All results below come from a machine-learned surrogate that estimates what the named method would give; none is a calculation or measurement. Some random noise has been added.

If you need the energy of segregation (dopant at the optimal interface site minus dopant in the semiconductor) for substitutional gallium placed at the Y (hcp)-on-Si(111) interface (remark: an idealized interface), ML-DFT-r2SCAN gives about -1.3 eV.
The predicted segregation energy (best interface site versus semiconductor bulk, negative values favour pile-up) for carbon at a site normally held by Si at the boundary between Si(110) and a film of Pd (remark: an idealized interface), using ML-DFT-r2SCAN, is -1.3 eV.
With ML-DFT-r2SCAN, the interfacial segregation energy (energy at the preferred interface site, taking the semiconductor interior as zero) for the YC2/Si(110) interface with an interstitial gold atom (remark: an idealized interface) is -3.2 eV.
Within ML-DFT-r2SCAN, the dopant segregation energy (best interface site relative to the semiconductor interior, negative if the interface is preferred) for the EuSi2 (ThSi2 type)/Si(110) interface with the nitrogen interstitial (remark: an idealized interface) comes to -3.28 eV.
With the ML-DFT-r2SCAN functional, the interface segregation energy for the CoSi/Si(111) heterointerface hosting interstitial hydrogen (remark: an idealized interface) works out to -1.23 eV.
When a single vanadium interstitial at an interface site in the Mg/Si(001) stack (remark: an idealized interface) is treated with ML-DFT-r2SCAN, the interfacial dopant segregation energy is -1.9 eV.
System: one magnesium atom in place of a host Si atom at an interface site in the Sr5Si3/SiGe(001) stack (remark: an idealized interface); functional: ML-DFT-r2SCAN; segregation energy: -1.3 eV.
Result for one phosphorus atom in place of a host Si atom at the junction of Tl and Si(001) (remark: an idealized interface), ML-DFT-r2SCAN level, bulk-to-interface transfer energy (dopant energy at the best interface site minus that in the semiconductor): about -1.1 eV.
The solute segregation energy (energy with the dopant at its preferred interface site less that with it in the semiconductor) obtained with ML-DFT-r2SCAN for Ni5Ga3 on Si(111) with the Ge_Si substitutional defect at the interface (remark: an idealized interface) is 0.4 eV.
Method: ML-DFT-r2SCAN; property: interface segregation energy; structure: an extra copper atom between lattice sites at an interface site in the ScRh/Si(001) stack (remark: an idealized interface); value: about -1.53 eV.
Entry for the a-ScTaO4/Si(001) heterointerface hosting interstitial tungsten (remark: an idealized interface; a learned potential made the glass): ML-DFT-r2SCAN interfacial dopant segregation energy = about 0.3 eV.
ML-DFT-r2SCAN predicts the solute segregation energy (energy with the dopant at its preferred interface site less that with it in the semiconductor) for an interstitial palladium atom located at the Si(001)/a-Lu0.8Ti0.2O1.6 boundary (remark: an idealized interface; a learned potential made the glass) to be -0.4 eV.
Based on ML-DFT-r2SCAN, the interfacial segregation energy (energy at the preferred interface site, taking the semiconductor interior as zero) for a single tellurium atom replacing Ge at the boundary between Ge(110) and a film of VGe2 (CrSi2 type) (remark: an idealized interface) is estimated at -2.5 eV.
The ML-DFT-r2SCAN prediction for the bulk-to-interface transfer energy (dopant energy at the best interface site minus that in the semiconductor) of Hf5Si3 on Si(111) with a single aluminum atom replacing Si at the interface (remark: an idealized interface) is -1.4 eV.
Modelling the IrSn2/Si(110) interface with substitutional nitrogen (remark: an idealized interface) with ML-DFT-r2SCAN, one finds that the interfacial segregation energy is -2.19 eV.
